| compound | space group | case | functional | r2SCAN-BTE orientationally averaged lattice thermal conductivity at 300 K in the isotopically pure limit [W m⁻¹ K⁻¹] |
|---|---|---|---|---|
| Lu2GeO5 | Pnma | temperature: 300 | ML-r2SCAN | 8.9 |